ML-HSE predicts that SrAgBi (space group P6_3mc, no. 186) has an estimated band gap of 0.0 eV.
ML-r²SCAN predicts that a-SiTiAlOx (Si:Ti:Al = 85:10:5) (remark: a learned potential made the glass) has a formation energy of -2.9 eV/atom.
ML-HSE06+SOC predicts that Ga0.1875In0.8125As/In0.0625Al0.25Ga0.6875P, coherently strained to (110)-oriented InP (remark: this method failed a lab check) has an electron barrier from the first layer into the second of 0.5 eV.
ML-r²SCAN+rVV10 gives Tl3Re2OBr10 (space group I4/mmm, no. 139) a hole mass of 3.1 m_e.
ML-HSE06+SOC gives In0.0625Ga0.9375As0.25P0.75/Ga0.25Al0.75P, coherently strained to (001)-oriented GaAs (remark: this method failed a lab check) a hole barrier from the first layer into the second of 0.5 eV.
ML-r²SCAN+rVV10 predicts that a rhombohedral Bi3Se4(0001)/tetragonal Cu2CdSiTe4(001) junction (remark: this method failed a lab check) has a work of separation of 0.4 J/m².
ML-r²SCAN+rVV10 predicts that amorphous zinc zirconium gallium tin oxide (Zn0.49Zr0.35Ga0.1Sn0.06O1.46) (remark: a learned potential made the glass) has a density of 5.6 g/cm³.
an ML model of the study of a defect (r²SCAN+rVV10, against HSE06's band edges) predicts that Ag_i in MgGa3GeP5 (space group P1, no. 1) (remark: further charges may be stable) has a defect's formation energy in mid-gap, under the growth that favours it of 2.1 eV.
ML-r²SCAN+rVV10 predicts that a neutral Sn vacancy in SrCa2SnTe4 (space group I4/mmm) (Sn-rich) has a defect formation energy of 1.0 eV.
ML-r²SCAN+rVV10 gives the (110) surface of Ba3Al12S20 (space group Pmn21) a surface energy of 0.7 J/m2.
ML-HSE predicts that Co_Mg in Ba2MgC6O6N6 (space group R-3, no. 148) (remark: further charges may be stable) has a transition level above valence band (+1/0) of 0.8 eV.
ML-HSE06+SOC gives Ga0.875In0.125As/Al0.1875In0.8125As, coherently strained to (001)-oriented GaSb (remark: this method failed a lab check) an electron barrier from the first layer into the second of 0.1 eV.